Estimates, from a fitted model

# ML-estimated bandgap [eV]
CaNbO2: 1.0
Cu0.635Ga0.62Ge0.3563As0.0188S2 (#122): 2.3
Nb2TlSe10P: 1.2
La0.95Ce0.05H2.9 (#225): 1.7
Ti0.2C0.8S14: 2.6
Sb2I4O13: 3.2
Mg2.97Be0.03P2: 1.8
Al0.5Y1.5O3: 6.3
SnZr0.8Ti0.2Se3: 0.9
La0.3Tb0.7ZnAsO: 1.6
Rb2Zn0.96Cd0.04S2: 3.8
NaFe(CrO4)2 (#13): 1.5
SrCsPS4: 3.9
Ba2SmAlSe5 (Cmc21): 2.5
LiGa0.64In0.36S2: 3.7
NdSnClO2: 3.0
CoGa2S4 (cobalt thiogallate): 1.9
LiHgPS4: 2.9
Li0.1Zn0.9Ge0.6Ga1.4N3: 3.1
Cu1.85Ag0.15ZnSnSe4: 1.0
Cd0.75Hg0.25ZrSe3: 1.2
Mo0.96Ru0.04OCl2: 1.6
KCoBi: 0.12
TeCoI: 1.3
NdGaS2O: 2.7
Li2CuSnS4: 1.8
Sb2Se2.11S0.89 (#62): 1.3
Hg0.94Zn0.06Se: 0.51
CdY2O4: 4.2
BaCl1.9F0.1: 7.8
BaAg1.95Cu0.05SnS4 (#23): 1.8
Mn0.75Cd0.25I2: 3.7